These calculated values have been blurred a little, so none is exact

* hexagonal La₂O₃ [#164], Hf_La–V_O center: approximate HSE06 trap level Et − Ev (+1/-2) 4.63 eV
* 4H-CSi [#186], Al_Si–As_Si center: approximate HSE06 complex binding energy (neutral pair from neutral constituents, positive = bound) 3.29 eV